Estimates only: a machine-learned model predicted what each named method would give, and no value below is a calculation or measurement. Some random noise has been added.

The ML-HSE06 neutral-pair binding energy for a complex of one B atom in place of a host Ge atom and one Mn atom in place of a host Ge atom at nearest-neighbour separation in SiGe, ordered as zinc blende (the real alloy is random) is about 0.0 eV.
System: a vacancy decorated with three Sb on adjacent substitutional sites in Si (Fd-3m) after capturing an interstitial Mo atom; functional: ML-HSE06; interstitial binding energy (relative to the existing neutral cluster and a distant neutral interstitial, positive if bound): 1.9 eV.
Evaluating the pairwise binding energy for a complex of the F-on-Si substitution and an extra B atom between lattice sites at nearest-neighbour separation in SiGe (F-43m) (remark: all defects neutral) with ML-HSE06 gives about 4.0 eV.
Note on the first-neighbour pair formed by interstitial Li and an interstitial H atom in Ge: defect binding energy (pair and separate parts all uncharged, positive means bound) with ML-HSE06 is about 0.61 eV.
In the case of Nb at an interstitial site added to the dopant-decorated vacancy Mg3V in silicon (remark: all defects neutral), the interstitial-to-cluster binding energy from ML-HSE06 is about 1.9 eV.
In the case of the Nb-on-Ge substitution paired with Pt at an interstitial site at nearest-neighbour distance in SiGe, ordered as zinc blende (the real alloy is random), the complex binding energy (sum of the two neutral formation energies minus that of the neutral pair) from ML-HSE06 is about 2.6 eV.
Q: What is the ML-HSE06 stepwise interstitial binding energy for one B atom in an interstitial position bound to a vacant site bordered by one Al in substitutional positions in Si (Fd-3m) (remark: all defects neutral)? A: 6.23 eV.
In this work, the defect-pair binding energy for substitutional Nb on the Ge site in the first coordination shell of F occupying one Ge site in Ge (remark: all defects neutral) at the ML-HSE06 level is 2.1 eV.
The short answer is that the ML-HSE06 interstitial trapping energy for Li at an interstitial site attached to a monovacancy with four Bi substituted in its first shell in silicon (remark: all defects neutral) is about 0.7 eV.
Next is a single Cr interstitial with the Sc interstitial as its nearest neighbour in SiGe, ordered as zinc blende (the real alloy is random), where ML-HSE06 puts the pair binding strength (energy by which the neutral pair lies below its separate neutral constituents) at 0.8 eV.
When interstitial Fe in the first coordination shell of Zn at a site normally held by Ge in SiGe, ordered as zinc blende (the real alloy is random) is treated with ML-HSE06, the binding energy (neutral pair relative to its separate neutral parts, positive if bound) is 1.2 eV.
Checked the ML-HSE06 defect-defect binding energy for SiGe with Cd at a site normally held by Ge sitting right next to the V_Ge defect (remark: all defects neutral) and got 2.0 eV.
Q: What is the ML-HSE06 binding energy (energy released when two neutral defects form a neutral pair) for a single Na atom replacing Ge and the Ni_i defect side by side in SiGe? A: 2.3 eV.
Property: neutral-pair binding energy; system: the Hf-on-Ge substitution and Al substituting for Si on neighbouring sites in SiGe, ordered as zinc blende (the real alloy is random); ML-HSE06 value: about -0.1 eV.
According to ML-HSE06, the interstitial detachment energy (cost of moving the added interstitial far from the cluster, all species neutral) for a dopant-vacancy complex of composition AsV in Si (Fd-3m) after capturing the B interstitial equals about 6.63 eV.
With ML-HSE06, the total binding energy (energy released on assembling the neutral cluster from isolated neutral defects) for a complex of one vacancy and two P and two Al on adjoining lattice sites in Ge (Fd-3m) is 3.59 eV.
Going by ML-HSE06, the pair binding energy (energy of the isolated neutral defects minus that of the neutral pair) for Ge with the F_Ge substitutional defect sitting right next to interstitial F should be 1.8 eV.
